| Compound | Space group | Case | Method | Remark | Result |
|---|---|---|---|---|---|
| monoclinic P2S3 | P2_1/c | chlorine-for-sulfur substitution | ML-r²SCAN+rVV10 with HSE06 band edges | further charges may be stable | ε(0/-) − Ev 2.26 eV |
| rhombohedral ZnGa4As4S | R3m | - | ML-r²SCAN+rVV10 | - | orientation-averaged linear expansion coefficient α(300 K) 6.7 ppm/°C |
| orthorhombic P11F10O4 | P2_12_12_1 | - | ML-r²SCAN+rVV10 | - | CBM effective mass 7.6 m0 |
| monoclinic BaSc2Si3O10 | P2_1/m | magnesium-for-scandium substitution | ML-r²SCAN with HSE06 band edges | further charges may be stable | ε(+/0) − Ev 0.61 eV |
| (132) orthorhombic CaPd3 surface | Cmcm | - | ML-DFT-r2SCAN | - | work function φ 3.78 eV |
| Ca4Mn3O10 | Cmce | Ca migration by the vacancy mechanism, charge: 2, path: the easiest | ML-r²SCAN+U on a learned potential's paths | - | migration barrier Em 1.58 eV |
| rhombohedral In6Y8La | R-3 | - | ML-DFT-r2SCAN | - | plasma energy 1.68 eV |
| orthorhombic Ag2FeSnTe2Se2 | Fmm2 | neutral selenium vacancy, Se-rich chemical potentials | ML-r²SCAN+rVV10 | - | defect formation enthalpy ΔHf 1.87 eV |
| orthorhombic La2MnSi | Amm2 | - | ML-DFT-r2SCAN | - | bulk resistivity at room temperature 180 μΩ-cm |
| R-3 YI3(0001) on Ia-3 Dy2O3(110) | - | - | ML-r²SCAN+rVV10 with HSE06 band edges | 4f levels left out | valence-band offset (film minus the substrate) -0.79 eV |
| (0001) hexagonal BiTa7O19 surface | P-6c2 | from the bulk band edges | ML-DFT-HSE06 | - | valence band maximum below the vacuum level 9.45 eV |
| film of Ge2Sb2Te5(0001) on AuBr(001) | - | - | ML-r²SCAN+rVV10 with HSE06 band edges | - | valence-band offset (film minus the substrate) 1.18 eV |
| NbB2–ZnS(001) interface | - | - | ML-r²SCAN with HSE06 band edges | this method failed a lab check | Ec − EF at the interface 1.14 eV |
| amorphous 30.3Al2O3·53.8SiO2·7.6Y2O3·8.3CaO | - | - | ML-DFT-r2SCAN | a learned potential made the glass | DC dielectric constant 7.5 |
| (0001) rhombohedral HfCaN2 surface | R-3m | - | an ML model of the study of adsorption in HSE06+D4 (starting from r²SCAN's structures) | - | energy change on hydrogen adsorption using the HSE06 hybrid functional with Grimme's D4 dispersion -0.59 eV |
| Rh(001) on CaZrO3(001) (orthorhombic perovskite structure) | - | - | ML-r²SCAN+rVV10 with HSE06 band edges | - | Ec − EF at the interface 2.27 eV |
| YGe–CdZnTe2(001) interface | - | - | ML-DFT-r2SCAN | - | interfacial energy -0.31 J m⁻² |
| Cd3ZnTe4 | P-43m | Te migration by the interstitial mechanism, path: the easiest | ML-r²SCAN+rVV10 on a learned potential's paths | - | migration barrier Em 0.22 eV |
| tetragonal KPbScBr6 | P4/mmm | - | ML-r²SCAN+rVV10 | - | predicted Eg 3.17 eV |
| (001) α-Zn3V2O8 surface | - | from the bulk band edges | ML-DFT-HSE06 | - | valence band maximum below the vacuum level 7.79 eV |
| LiNbFeCoP2 | P-4m2 | - | ML-DFT-r2SCAN | - | plasma energy 1.94 eV |
| (102) orthorhombic Sc3SnTe surface | Pnma | - | ML-DFT-r2SCAN | - | surface formation energy 0.96 J m⁻² |
| hexagonal Mg3BiN | P6_3mc | - | ML-DFT-r2SCAN | without LO-TO splitting | highest Γ-point phonon frequency 513 cm⁻¹ |
| Hf2ScIrAl3 | P6mm | - | ML-r²SCAN, quasi-harmonic to first order | - | r2SCAN-calculated average linear thermal expansivity at T = 300 K 8.3 ppm/°C |
| tetragonal Tb2Rh2Pb | P4/mbm | Pb_Rh + Rh_Pb antisite pair, charge: 0 | ML-DFT-r2SCAN | - | antisite pair formation energy (nearby sites) 1.48 eV |
| Zr2Ru3SbAs | R3m | - | ML-vdW-DF3-opt2 | - | predicted Eg 0.51 eV |
| film of a-Ho0.7Al0.3O1.5 on GaN | - | - | ML-r²SCAN with hybrid band edges | a learned potential made the glass; this method failed a lab check; 4f levels left out | electron barrier height 1.66 eV |
| monoclinic Si2YZrS6 | P2_1/c | - | ML-DFT-HSE06 | - | predicted Eg 1.10 eV |
| monoclinic GaB15Se16 | Cm | - | ML-r²SCAN+D4 | - | predicted Eg 2.01 eV |
| C8H4MnO4 | P2/c | H on C's site, in the growth that favours it most | ML-r²SCAN with HSE06 band edges | further charges may be stable | formation energy (EF = Eg/2) 1.28 eV |
| monoclinic Bi3TeAs3Au2O18 | C2/c | neutral arsenic vacancy, As-rich chemical potentials | ML-DFT-r2SCAN | - | defect formation enthalpy ΔHf 7.57 eV |
| hexagonal Ca3AlN3 | P6_3/m | neutral nitrogen vacancy, N-rich chemical potentials | ML-DFT-r2SCAN | - | defect formation enthalpy ΔHf 2.70 eV |